| Compound | Functional | Remark | Work of separation [J/m²] |
|---|---|---|---|
| cubic BaSnO3(110)/cubic ErNiSb(110), fit 2 | ML-r2SCAN+rVV10 | this method failed a lab check | 2.38 |
| Fm-3m CaO(100) on C2/m CuAl(11-2) | ML-r2SCAN+rVV10 | this method failed a lab check | 1.24 |